Rough figures, taken from calculations and perturbed at random.

The dopant segregation energy referenced to the bulk obtained with approximate HSE06 + spin-orbit coupling for Al for Ge in plane 1 (site 7, with 3 Ti, 2 Ge and 1 Si as neighbours) at a contact of amorphous Ti0.50(Si,Ge)0.50 on Si0.5Ge0.5, wide sample 3 is -1.15 eV.
Checked the approximate r²SCAN (VASP, relaxed, cells: 2, spin orbit: False) dopant segregation energy referenced to the bulk for In substituting for Ge in plane 3 at the interface of amorphous Ti0.33(Si,Ge)0.67 on Si0.5Ge0.5 (site 4, with 1 Ti, 1 Ge and 3 Si neighbors, sample 4) and got about -0.57 eV.
The predicted dopant segregation energy referenced to the bulk for the Se-doped a-Ti0.33Si0.67/Si contact (sample 2, dopant on Si site 1 in the film, coordination 2 Ti + 3 Si), using approximate r²SCAN (VASP, relaxed), is about -2.01 eV.
If you need the dopant segregation energy referenced to the bulk for Sn for Si in the film (site 2, with 5 Zr and 1 Si as neighbours) at a contact of amorphous Zr0.50Si0.50 on Si, sample 2, approximate r²SCAN (VASP, relaxed, spin orbit: False) gives about 0.18 eV.
The dopant segregation energy referenced to the bulk that approximate HSE06 + spin-orbit coupling assigns to sample 11 of the contact of amorphous Ti0.50Si0.50 on silicon with Si replaced by As at plane 4, site 2 (4 Si neighbours) is about -0.5 eV.
The approximate r²SCAN (VASP, relaxed, spin orbit: False) result for the dopant segregation energy referenced to the bulk of the Sb-doped a-Ti0.50Si0.50/Si contact (sample 27, dopant on Si site 10 in the film, coordination 7 Ti + 1 Si) is -0.57 eV.
Entry for the P-doped a-Ti0.50Si0.50/Si contact (sample 8, dopant on Si site 2 in the film, coordination 2 Ti + 4 Si): approximate HSE06 + spin-orbit coupling dopant segregation energy referenced to the bulk = -0.35 eV.
Going by approximate r²SCAN (Ansatz, unrelaxed), the dopant segregation energy referenced to the bulk for Ga for Si in plane 3 (site 3, with 4 Si as neighbours) at a contact of amorphous Co0.50Si0.50 on Si, sample 2 should be about -0.35 eV.
The dopant segregation energy referenced to the bulk for B in a void on the film side of the a-Ti0.50Si0.50/Si interface (sample 4, site 2, coordinated by 1 Ti and 2 Si), according to approximate r²SCAN (VASP, relaxed), is -0.92 eV.
For sample 2 of Si0.5Ge0.5 contacted by amorphous Ti0.62(Si,Ge)0.38 with the Si atom at site 1 of plane 3 (adjacent to 1 Ge and 3 Si) replaced by P, we find the approximate r²SCAN (VASP, unrelaxed) dopant segregation energy referenced to the bulk to be -0.4 eV.
For sample 22 of the contact of amorphous Ti0.50Si0.50 on silicon with Si replaced by B at plane 3, site 2 (4 Si neighbours), the dopant segregation energy referenced to the bulk at the approximate r²SCAN (VASP, relaxed) level of theory is about -0.1 eV.
For a system consisting of the aluminum dopant occupying germanium site 4, surrounded by 2 Ti, 3 Ge and 1 Si, in the film of an a-Ti0.33(Si,Ge)0.67-on-Si0.5Ge0.5 contact (sample 4), the approximate HSE06 + spin-orbit coupling dopant segregation energy referenced to the bulk is -1.43 eV.
For the As-doped a-Ti0.50Si0.50/Si contact (sample 6, dopant on Si site 13 in the film, coordination 6 Ti + 2 Si), we find the approximate r²SCAN (VASP, unrelaxed, k points: 2) dopant segregation energy referenced to the bulk to be about -0.7 eV.
Our approximate r²SCAN (VASP, relaxed, k points: 4) estimate of the dopant segregation energy referenced to the bulk for the a-Ti0.33Si0.67/Si interface (sample 4) with C in a cavity of the amorphous film (site 1, no adjacent atoms) is about -0.10 eV.
For B_Si at the a-Co0.50Si0.50/Si contact (sample 1, plane 1, site 1, neighbours: 3 Co, 2 Si), we find the approximate r²SCAN (Ansatz, on VASP's structure, k points: 4) dopant segregation energy referenced to the bulk to be -0.02 eV.
Approximate r²SCAN (Ansatz, unrelaxed) puts the dopant segregation energy referenced to the bulk for Si0.5Ge0.5 contacted by amorphous Ti0.33(Si,Ge)0.67 (sample 1) with C in place of Ge at site 3 of plane 2 (neighboring atoms: 1 Ge, 3 Si) at about -0.2 eV.
